# Values estimated by a neural network for possibly hypothetical materials (not simulated directly)

When Pm-3m KHgF3(100) on P42/mnm MgSb2O6(001) is calculated with ML-r2SCAN+rVV10 with HSE06 band edges, the VBO (KHgF3 relative to MgSb2O6) is 0.19 eV. We ran ML-r2SCAN+rVV10 with HSE06 band edges on scheelite CaWO4 (101) with a cubic SrS (100) overlayer, coincidence cell 2 and found that its VBO (SrS relative to CaWO4) is 2.44 eV. When hexagonal MoTe2 (0001) with a proustite Ag3AsS3 (11-20) overlayer is calculated with ML-r2SCAN+rVV10 with HSE06 band edges, the VBO (Ag3AsS3 relative to MoTe2) is 0.33 eV. When tetragonal CdSnP2 (110) with a scheelite-type ZrGeO4 (112) overlayer is calculated with ML-r2SCAN+rVV10 with HSE06 band edges, the VBO (ZrGeO4 relative to CdSnP2) is -2.89 eV. When R-3m RbErO2(0001) on I-42d AgGaSe2(101) is calculated with ML-r2SCAN+rVV10 with HSE06 band edges (remark: 4f levels left out), the VBO (RbErO2 relative to AgGaSe2) is 0.84 eV. We ran ML-r2SCAN+rVV10 with HSE06 band edges on tetragonal KAlF4 (001) with a rhombohedral KNdS2 (0001) overlayer (remark: 4f levels left out) and found that its VBO (KNdS2 relative to KAlF4) is 4.66 eV. We ran ML-r2SCAN+rVV10 with HSE06 band edges on hexagonal WSe2 (0001) with a rock-salt KF (100) overlayer, coincidence cell 2 and found that its VBO (KF relative to WSe2) is -2.94 eV. We ran ML-r2SCAN+rVV10 with HSE06 band edges on Pnma CaSnO3(010) on P4/mmm K2PtCl4(001) and found that its VBO (CaSnO3 relative to K2PtCl4) is -0.02 eV. We ran ML-r2SCAN+rVV10 with HSE06 band edges on orthorhombic GeSe (001) with a pyrochlore La2Zr2O7 (110) overlayer and found that its VBO (La2Zr2O7 relative to GeSe) is -2.93 eV. We ran ML-r2SCAN+rVV10 with HSE06 band edges on cubic ZnGa2O4 (110) with a fluorite CaF2 (110) overlayer, coincidence cell 2 and found that its VBO (CaF2 relative to ZnGa2O4) is -1.96 eV. We ran ML-r2SCAN+rVV10 with HSE06 band edges on Fm-3m NaF(100) on Pnma Sr2Si(100) and found that its VBO (NaF relative to Sr2Si) is -6.75 eV. We ran ML-r2SCAN+rVV10 with HSE06 band edges on hexagonal AlN (10-10) with a cubic KCl (110) overlayer and found that its VBO (KCl relative to AlN) is -2.06 eV. When cuprite Cu2O (110) with a cubic Rb2Se (110) overlayer is calculated with ML-r2SCAN+rVV10 with HSE06 band edges, the VBO (Rb2Se relative to Cu2O) is -0.59 eV. When cubic PbSe (100) with an orthorhombic Bi2TeO6 (010) overlayer is calculated with ML-r2SCAN+rVV10 with HSE06 band edges, the VBO (Bi2TeO6 relative to PbSe) is -2.52 eV. When hexagonal MoSe2 (0001) with a rhombohedral RbSmSe2 (10-11) overlayer is calculated with ML-r2SCAN+rVV10 with HSE06 band edges (remark: 4f levels left out), the VBO (RbSmSe2 relative to MoSe2) is 0.07 eV. When tetragonal LaOF (001) with a tetragonal LaOBr (001) overlayer is calculated with ML-r2SCAN+rVV10 with HSE06 band edges, the VBO (LaOBr relative to LaOF) is -0.28 eV. We ran ML-r2SCAN+rVV10 with HSE06 band edges on Immm Li2PdO2(001) on I-42d CuInSe2(110) and found that its VBO (Li2PdO2 relative to CuInSe2) is -0.78 eV. We ran ML-r2SCAN+rVV10 with HSE06 band edges on Immm Sr2PdO3(001) on P-421m BaSe3(100) and found that its VBO (Sr2PdO3 relative to BaSe3) is 0.71 eV. When cubic PbS (100) with an orthorhombic RuAs2 (010) overlayer is calculated with ML-r2SCAN+rVV10 with HSE06 band edges, the VBO (RuAs2 relative to PbS) is -0.59 eV. We ran ML-r2SCAN+rVV10 with HSE06 band edges on hexagonal MoSe2 (0001) with a rhombohedral AlF3 (10-14) overlayer and found that its VBO (AlF3 relative to MoSe2) is -7.25 eV. We ran ML-r2SCAN+rVV10 with HSE06 band edges on C2/c Y2GeO5(20-1) on P4/nmm BiOF(001) and found that its VBO (Y2GeO5 relative to BiOF) is 0.09 eV. We ran ML-r2SCAN+rVV10 with HSE06 band edges on P212121 As2O5(100) on I-42d AgInSe2(101) and found that its VBO (As2O5 relative to AgInSe2) is -3.19 eV. When Pnma CaTiO3(001) on Pmn21 Te2SO7(010) is calculated with ML-r2SCAN+rVV10 with HSE06 band edges, the VBO (CaTiO3 relative to Te2SO7) is 2.04 eV. We ran ML-r2SCAN+rVV10 with HSE06 band edges on rhombohedral Sb2Te3 (0001) with a hexagonal CdS (10-10) overlayer, coincidence cell 2 and found that its VBO (CdS relative to Sb2Te3) is -1.21 eV. We ran ML-r2SCAN+rVV10 with HSE06 band edges on trigonal BeF2 (10-11) with a rhombohedral NaTmS2 (0001) overlayer (remark: 4f levels left out) and found that its VBO (NaTmS2 relative to BeF2) is 7.04 eV. We ran ML-r2SCAN+rVV10 with HSE06 band edges on Pnnm FeP2(101) on I4/mmm Sr2MgN2(001) and found that its VBO (FeP2 relative to Sr2MgN2) is -0.19 eV. We ran ML-r2SCAN+rVV10 with HSE06 band edges on P-3m1 CaZn2P2(0001) on Pnma YF3(010) and found that its VBO (CaZn2P2 relative to YF3) is 6.48 eV. When cubic Si (110) with a rhombohedral Sr2NI (0001) overlayer, coincidence cell 2 is calculated with ML-r2SCAN+rVV10 with HSE06 band edges, the VBO (Sr2NI relative to Si) is -0.99 eV. When Pm-3m BaZrO3(110) on Pa-3 RuSe2(100), fit 2 is calculated with ML-r2SCAN+rVV10 with HSE06 band edges, the VBO (BaZrO3 relative to RuSe2) is -1.90 eV. When rhombohedral KDyS2 (10-14) with a cubic CsF (100) overlayer is calculated with ML-r2SCAN+rVV10 with HSE06 band edges (remark: 4f levels left out), the VBO (CsF relative to KDyS2) is -3.97 eV. When I-42d AgInS2(101) on P-3m1 CaZn2P2(0001) is calculated with ML-r2SCAN+rVV10 with HSE06 band edges, the VBO (AgInS2 relative to CaZn2P2) is -0.85 eV. We ran ML-r2SCAN+rVV10 with HSE06 band edges on Fd-3m Si(100) on Pa-3 RuTe2(100) and found that its VBO (Si relative to RuTe2) is 0.73 eV.